Values estimated by a neural network for possibly hypothetical materials (not calculations):

formula, space group, theory, electronic polarisability [Å³ per formula unit]
orthorhombic ScLuO3, "Pnma, #62", ML-HSE06, 7.3
cubic Sb3Ga5O12, "Ia-3d, #230", ML-HSE06, 31.3